Crystal; Space group; Method; Remark; Highest zone-center phonon frequency [cm⁻¹]
SrI2·6H2O; P321, no. 150; ML-r2SCAN+rVV10; without LO-TO splitting; 3744
ScAgS2; P-421m, no. 113; ML-r2SCAN+rVV10; without LO-TO splitting; 340
Cs2PaF7; C2/c, no. 15; ML-r2SCAN; without LO-TO splitting; 531
HgBe3Te4; C2; ML-HSEsol; without LO-TO splitting; 510
Gd3LiO6; P-1; ML-r2SCAN; without LO-TO splitting; 792
LiYH4; P21/m, no. 11; ML-r2SCAN; without LO-TO splitting; 1405
Ga2Si2WO10; P21/c, no. 14; ML-r2SCAN; without LO-TO splitting; 1110
YLiTe4; P4/ncc, no. 130; ML-r2SCANh; without LO-TO splitting; 269
MgZrPt2Sb2; I-42d, no. 122; ML-r2SCAN; without LO-TO splitting; 244
AgCuF3; Pm-3m, no. 221; ML-r2SCAN; without LO-TO splitting; 447
Sr4Sc2TcPt3O15; P-4m2, no. 115; ML-r2SCAN; without LO-TO splitting; 760
Se5H11MnNF6; Cc, no. 9; ML-r2SCAN+U+rVV10; without LO-TO splitting; 3573
Pb2TeO6; P-31c, no. 163; ML-r2SCAN; without LO-TO splitting; 671
ordered Cd0.5Zn0.5O; Cm, no. 8; ML-r2SCANh; without LO-TO splitting; 528
C12H14O2; P-1, no. 2; ML-r2SCAN; without LO-TO splitting; 3213
Na7Sr3Fe4Ge2O16; P-1; ML-r2SCAN+U; without LO-TO splitting; 781
Na2Cu2SiBiH2; P31m; ML-r2SCAN+rVV10; without LO-TO splitting; 1485
strontium nitride bromide (Sr2NBr); P21/m, no. 11; ML-r2SCAN; without LO-TO splitting; 426
LaZnGa5O10; P21/c; ML-r2SCAN; without LO-TO splitting; 795
K4Sr7Li7As2P7O35; P-1, no. 2; ML-r2SCAN; without LO-TO splitting; 1135
Ba2CrS3; Pnma, no. 62; ML-r2SCAN+rVV10; without LO-TO splitting; 325
TaPaF10; P-1, no. 2; ML-r2SCAN+rVV10; without LO-TO splitting; 734
SrAg2V2; I4/mmm, no. 139; ML-r2SCAN; without LO-TO splitting; 242
NaSc(HPO4)2; Cc, no. 9; ML-r2SCAN; without LO-TO splitting; 3406
Sr8Li14Ta4Pd7O39; C2/c, no. 15; ML-HSE06; without LO-TO splitting; 791
CuNOF4; Cc, no. 9; ML-r2SCAN+U; without LO-TO splitting; 1853
Al4Cu6B6Se15O3; C2, no. 5; ML-r2SCANh; without LO-TO splitting; 988
YHfIrO6; P-31c, no. 163; ML-r2SCANh; without LO-TO splitting; 733
Ni2Cr3AlO8; C2/m, no. 12; ML-r2SCAN; without LO-TO splitting; 713
SiBi; P63/mmc, no. 194; ML-r2SCAN+rVV10; without LO-TO splitting; 423
Ca2V3SiRh2O13; P63/mmc, no. 194; ML-r2SCAN; without LO-TO splitting; 944
MgCrP2O7; P-1; ML-r2SCAN+U; without LO-TO splitting; 1204